Calculated results with some random noise added

formula & system & functional & remark & ε(0/-2) − E_V [eV] \\
\hline
wurtzite AlN & nearest-neighbour pair of Mg on the Al sublattice and the O-on-N substitution & approximate HSE06 & at or just beyond a band edge in HSE06 & 5.86 \\